Neither calculated nor measured, every value below is a machine-learned model's estimate of what the named method would find. Some random noise has been added.

Here the best-site segregation energy for a substitutional S atom at the interface of LaIr2 on Si(110) (remark: an idealized interface) is given by estimated r2SCAN as -2.7 eV.
The predicted relaxed interfacial work of separation for Rh(111) on LiGaO2(010) (β-NaFeO2 structure) with an amount of B equivalent to 2/3 ML trapped beneath the film (remark: this method failed a lab check: a work of adhesion's change between two substrates), using estimated r2SCAN+rVV10, is 2.6 J/m².
Property: relaxed separation work (lower of the values for leaving the impurity on the film or on the substrate); system: Cu(111) bonded to anti-anatase-type Mo2N(001) with 12.0 atoms/nm² of S in between (remark: this method has passed no lab check, and failed one on pairs that react); estimated r2SCAN+rVV10 value: 1.7 J/m2.
Estimated interfacial segregation energy (energy at the preferred interface site, taking the semiconductor interior as zero) for interstitial F at the boundary between Si(001) and a film of Pd3B (remark: an idealized interface) (estimated r2SCAN): about -1.3 eV.
According to estimated HSE06, the pairing energy (isolated neutral defects minus neutral pair, positive if bound) for the first-neighbour pair formed by one C atom in place of a host N atom and the Hf_i defect in Si3N4 (P63/m) equals 4.9 eV.
The entry for an interface holding an amount of S equivalent to 0.11 ML between Al(111) and B-ended TaB2(0001) (aluminium diboride structure) (remark: this method has passed no lab check, and failed one on pairs that react) records the estimated r2SCAN+rVV10 relaxed film-substrate work of separation as 1.22 J/m2.
If you need the neutral-pair binding energy for a pair of adjacent defects in CdTe (F-43m) comprising Zr at a site normally held by Cd and a vacancy on the Cd sublattice, estimated HSE06 gives about 1.7 eV.
Modelling a single Zn interstitial held at a single C4V defect in Ge (Fd-3m) with estimated HSE06, one finds that the attachment energy (one extra neutral interstitial joining a neutral cluster, positive if bound) is 4.4 eV.
For a system consisting of the Al(111)/HfSi2(101) (C49 structure) interface after the addition of P at a dose of 1.1e15 cm^-2 (remark: not checked against measurements), the estimated r2SCAN relaxed separation energy per unit area is 1.3 J/m2.
If estimated r2SCAN is used for a film of Ga(010) on WSi-ended W5Si3(110) (W5Si3 structure) with 8.0 Ti atoms per square nanometre at the interface (remark: not checked against measurements), the resulting work of separation (relaxed separated slabs minus the joined interface, per unit area, with the impurity on its preferred side) is 3.4 J/m2.
